Predictions of a model fitted to DFT (not calculations):

Within ML-GGA-PBEsol, the (10-10) surface of Mg2SbN (space group P63/mmc) is found to have a work function of 3.8 eV.

a-MgO–Al2O3–TiO2 (74.3 mol% MgO, 14.3 mol% Al2O3, 11.4 mol% TiO2) was studied in ML-r²SCAN (remark: a learned potential made the glass), where its formation energy equals -2.9 eV/atom.